1. CaWO4(112) (scheelite type)–Ti(0001) interface: ML-r2SCAN+rVV10 (remark: this method failed a lab check) ideal work of separation (W_sep) 2.7 J m-2
2. LaPO4(010) (monazite type)–Ag(111) interface: ML-r2SCAN+rVV10 (remark: this method failed a lab check) ideal work of separation (W_sep) 0.5 J m-2
3. Pt3Sn(111) on MoB(112) (α-MoB structure): ML-r2SCAN+rVV10 (remark: this method failed a lab check) ideal work of separation (W_sep) 3.5 J m-2
4. SrMoO4(001) (scheelite type)–TiAl(101) interface: ML-r2SCAN+rVV10 (remark: this method failed a lab check) ideal work of separation (W_sep) 1.6 J m-2
5. Ta2B(101) (CuAl2 type)–Co(0001) interface: ML-r2SCAN+rVV10 (remark: this method failed a lab check) ideal work of separation (W_sep) 4.6 J m-2
6. CaTiO3(001) (orthorhombic perovskite type)–Sr(111) interface: ML-r2SCAN+rVV10 (remark: this method failed a lab check) ideal work of separation (W_sep) 1.4 J m-2
7. MoSi2(001) (molybdenum disilicide type)–Fe(110) interface: ML-r2SCAN+rVV10 (remark: this method failed a lab check) ideal work of separation (W_sep) 4.3 J m-2
8. ReB2(11−20) (rhenium diboride type)–Tl(0001) interface: ML-r2SCAN+rVV10 (remark: this method failed a lab check) ideal work of separation (W_sep) 2.0 J m-2